Surrogate-model predictions for possibly hypothetical materials:

Task: estimate the ML-HSE06 hybrid DFT result for InTb₃S₆ (space group No. 58).
Answer: optical permittivity ε_opt 7.06

Q: What does ML-r2SCAN+U and HSE06 give for FeCuAgF₆ (space group No. 163)?
A: The optical permittivity ε_opt is 2.57.

Q: What does ML-r2SCAN meta-GGA give for InScS₃ (space group No. 160)?
A: The ε∞ (r2SCAN) is 6.30.

Task: estimate the ML-r2SCAN and r2SCAN+rVV10 result for ordered SnBSe₁.₅S₁.₅ (space group No. 2).
Answer: optical permittivity ε_opt 7.41

Task: estimate the ML-HSE06 hybrid DFT result for ordered Ga₂WSe₁.₅S₄.₅ (space group No. 14).
Answer: optical permittivity ε_opt 6.11

Q: What does ML-HSE06 hybrid DFT give for CaGe₂In₂O₈ (space group No. 2)?
A: The optical permittivity ε_opt is 3.25.

Task: estimate the ML-HSE06 hybrid DFT result for Ba3Er4O9 (space group R32).
Answer: optical permittivity ε_opt 3.71

Task: estimate the ML-HSE06, on the structure from r2SCAN+U result for C2H7FeO8P (space group P21/c).
Answer: optical permittivity ε_opt 2.50

Task: estimate the ML-r2SCAN meta-GGA result for SiO₄S (space group No. 62).
Answer: ε∞ (r2SCAN) 2.53

Task: estimate the ML-r2SCAN meta-GGA result for BiCs₂Cl₅ (space group No. 62).
Answer: ε∞ (r2SCAN) 3.17

Task: estimate the ML-r2SCAN meta-GGA result for In₂BaO₄ (space group No. 66).
Answer: optical permittivity ε_opt 4.03

Q: What does ML-r2SCAN meta-GGA give for Sr2LaBiO6 (space group C2/m)?
A: The ε∞ (r2SCAN) is 4.21.

Task: estimate the ML-HSE06 hybrid DFT result for AgAsSeO (space group No. 6).
Answer: optical permittivity ε_opt 6.95

Task: estimate the ML-r2SCAN meta-GGA result for HgAgNdCaO₄ (space group No. 10).
Answer: ε∞ (r2SCAN) 4.28

Q: What does ML-HSE06 hybrid DFT give for Sr₃Ca₃Ge₂PbSe₉ (space group No. 107)?
A: The optical permittivity ε_opt is 8.1.

Q: What does ML-r2SCAN meta-GGA give for AlP2O6NH3F (space group P3)?
A: The ε∞ (r2SCAN) is 2.38.

Task: estimate the ML-HSE06 hybrid DFT result for CaMn2O4 (space group P21/c).
Answer: optical permittivity ε_opt 4.71

Task: estimate the ML-HSE06 hybrid DFT result for K3CrSn3Ir2S12 (space group Pm).
Answer: optical permittivity ε_opt 5.91

Q: What does ML-r2SCAN and r2SCAN+rVV10 give for NaAgGeSeS2 (space group Cc)?
A: The optical permittivity ε_opt is 5.52.

Task: estimate the ML-r2SCAN meta-GGA result for HfAgKSe₂S (space group No. 62).
Answer: ε∞ (r2SCAN) 6.97

Q: What does ML-r2SCAN and r2SCAN+rVV10 give for GeSiS₃ (space group No. 4)?
A: The optical permittivity ε_opt is 5.89.

Q: What does ML-HSE06, on the structure from r2SCANh give for Zr₆Na₂O₁₃ (space group No. 12)?
A: The HSE06 electronic dielectric constant is 3.60.

Q: What does ML-r2SCAN meta-GGA give for Al2Mo4O15 (space group P21/c)?
A: The ε∞ (r2SCAN) is 3.13.

Task: estimate the ML-HSEsol result for AlScLa₂S₆ (space group No. 14).
Answer: optical permittivity ε_opt 6.75